# Output of a DFT surrogate for known or invented materials (not simulated directly)

Bi5SSe5 (C2/m); ML-DFT (r2SCAN); reflectivity at 550 nm 56.1 %
orthorhombic Ga12As3P2Rh3S4 (Pmmm); ML-r²SCAN+rVV10; reflectivity at 550 nm 40.2 %
Nb6NiMn2 (P-62m); ML-DFT (r2SCAN); reflectivity at 550 nm 60.2 %
hexagonal LaPd2Al3 (P6/mmm); ML-DFT (r2SCAN); reflectivity at 550 nm 51.7 %
tetragonal Sr6Co2RuRh3 (I4/mmm); ML-r²SCAN+rVV10; reflectivity at 550 nm 48.1 %
tetragonal Rh2CrAl (I4/mmm); ML-DFT (r2SCAN); reflectivity at 550 nm 58.9 %
TiNi5In2 (I4/mmm); ML-DFT (r2SCAN); reflectivity at 550 nm 61.4 %
monoclinic SrAgN (C2/m); ML-r²SCAN+rVV10; reflectivity at 550 nm 46.0 %
rhombohedral Ba2Ni2Rh (R-3m); ML-r²SCAN+rVV10; reflectivity at 550 nm 46.4 %
rhombohedral Ti6Co5Si4Ir2Pt3 (R3m); ML-DFT (r2SCAN); reflectivity at 550 nm 50.9 %
orthorhombic PuTi5CoPdAu4 (Amm2); ML-DFT (r2SCAN); reflectivity at 550 nm 52.6 %
tetragonal Zr2FeAl (P4/nmm); ML-DFT (r2SCAN); reflectivity at 550 nm 54.8 %
rhombohedral Mn3Al8Ga3SnPt (R3m); ML-DFT (r2SCAN); reflectivity at 550 nm 54.4 %
NiMn3Pr4 (P312); ML-DFT (r2SCAN); reflectivity at 550 nm 55.0 %
orthorhombic Dy3MgO (Pmmm); ML-r²SCAN+rVV10; reflectivity at 550 nm 53.4 %
HfTaSiN (Cm); ML-DFT (r2SCAN); reflectivity at 550 nm 51.5 %
tetragonal Ni12CuBi3 (P4/mmm); ML-DFT (r2SCAN); reflectivity at 550 nm 61.3 %
orthorhombic LaFe4Si2 (Cmmm); ML-DFT (r2SCAN); reflectivity at 550 nm 51.7 %
CoAg3 (Pm-3m); ML-DFT (r2SCAN); reflectivity at 550 nm 69.3 %
orthorhombic Pd3IrSn (Cmcm); ML-DFT (r2SCAN); reflectivity at 550 nm 61.0 %
rhombohedral YSn2Rh (R-3m); ML-DFT (r2SCAN); reflectivity at 550 nm 49.1 %
MnRh4Ga5 (P4/mmm); ML-DFT (r2SCAN); reflectivity at 550 nm 47.4 %
monoclinic Er8P4S3 (C2/m); ML-DFT (r2SCAN); reflectivity at 550 nm 19.7 %
LaSc2Au4Sb (R-3m); ML-DFT (r2SCAN); reflectivity at 550 nm 53.4 %
orthorhombic RhPd2Sn2 (Cmc21); ML-DFT (r2SCAN); reflectivity at 550 nm 51.3 %
rhombohedral Cu3Hf3S8 (R-3m); ML-DFT (r2SCAN); reflectivity at 550 nm 34.0 %
monoclinic Zr2Bi (C2/m); ML-DFT (r2SCAN); reflectivity at 550 nm 51.4 %
orthorhombic La3MgS (Cmmm); ML-r²SCAN+rVV10; reflectivity at 550 nm 58.4 %
orthorhombic Hf3ZnO (Cmcm); ML-DFT (r2SCAN); reflectivity at 550 nm 48.6 %
orthorhombic SrBaCo2Ge4 (Amm2); ML-DFT (r2SCAN); reflectivity at 550 nm 41.1 %
orthorhombic Y3RhZn (Fmmm); ML-DFT (r2SCAN); reflectivity at 550 nm 52.4 %
orthorhombic Ag4AuSn (Amm2); ML-DFT (r2SCAN); reflectivity at 550 nm 75.6 %